Estimates for ideal, clean interfaces

[ML-r2SCAN+rVV10] Y4C5(100)/HfIr3(110) interface: work of separation = 3.28 J m-2
[ML-r2SCAN+rVV10] Ir(111) on YF3(010) (β-YF3 structure) (remark: this method failed a lab check: a work of adhesion's change between two substrates): work of separation = 0.43 J m-2
[ML-r2SCAN+rVV10] Pa-3 PdSb2(100) on R-3m NaHoS2(0001) (remark: this method failed a lab check: work of separation): work of separation = 0.36 J m-2
[ML-r2SCAN+rVV10] TiN(001) on NiGe(011) (MnP structure) (remark: this method has passed no lab check, and failed one on pairs that react): work of separation = 1.47 J m-2
[ML-r2SCAN+rVV10] Pnnm NiSb2(010) on Fm-3m KF(100) (remark: this method failed a lab check: work of separation): work of separation = 0.22 J m-2
[ML-r2SCAN+rVV10] Zr3AlN(001)/Ca3SiO(110) interface (remark: this method failed a lab check: work of separation): work of separation = 1.59 J m-2
[ML-r2SCAN+rVV10] CuAu(101) in contact with VC(001) (rock salt type) (remark: this method has passed no lab check, and failed one on pairs that react): work of separation = 1.95 J m-2
[ML-r2SCAN+rVV10] Pb(001) in contact with BaSO4(100) (baryte type) (remark: this method failed a lab check: a work of adhesion's change between two substrates): work of separation = 0.36 J m-2